Surrogate-model predictions

We ran ML-HSE06 on tungsten at the hafnium position neighboring interstitial iron in m-hafnium oxide (remark: shallow levels aren't counted) and found that its (-2/-1) charge transition level above the VBM is 5.19 eV.

When magnesium at the aluminum position neighboring interstitial fluorine in sapphire (alumina) is calculated with ML-predicted HSE06 (remark: shallow levels aren't counted), the (-1/0) charge transition level above the VBM is 1.3 eV.